Surrogate-model predictions for real and hypothetical materials (not simulated directly)

Ba4Ca4MgCd3F24 in P-31c, no. 163, at 300 K by ML-r²SCAN => isotopically pure lattice thermal conductivity 1.34 W/(m K)
Cs2K3RbPd3S6 in Imm2, no. 44, temperature: 300 by ML-r2SCAN+rVV10 => mean lattice thermal conductivity with one isotope of each element at 300 K by the Boltzmann equation in r2SCAN 1.22 W/(m K)
CaCdGe4O10 in P-4b2, no. 117, at 300 K by ML-r²SCAN => isotopically pure lattice thermal conductivity 2.40 W/(m K)
ScAlTeO6 in P312, no. 149, temperature: 300 by ML-r²SCAN => mean lattice thermal conductivity with one isotope of each element at 300 K by the Boltzmann equation in r2SCAN 15.1 W/(m K)